Estimated by a model fitted to DFT

## P-31m Ta₂N(0001)/P312 SrGeTeO₆(0001) interface
ML-estimated r2SCAN+rVV10 results
remark: this method failed a lab check: work of separation
work of separation: 0.6 J/m²

## Fm-3m Th(111)/Fm-3m Al(111) interface
ML-estimated r2SCAN+rVV10 results
work of separation: 2.41 J/m²